Machine-learning estimates, not calculations

SiC (space group F-43m), cobalt hopping via vacancies, 3C, on Si's site, paired with a vacancy of Si, charge -1 by ML-r2SCAN → migration barrier 4.11 eV
monoclinic HfO2, nearest-neighbor pair of a Li atom at an interstitial site and Ta substituting for Hf by estimated HSE06 (remark: shallow levels aren't counted) → transition level above valence band (+2/+1) 4.24 eV
α-quartz SiO2, nearest-neighbor pair of Zr on the Si site and Re replacing a Si atom by ML-HSE06 → binding energy of the -1 complex 0.73 eV
zinc-blende GaAs, Sn interstitial, q = +4 by surrogate r2SCAN → diffusion barrier 1.78 eV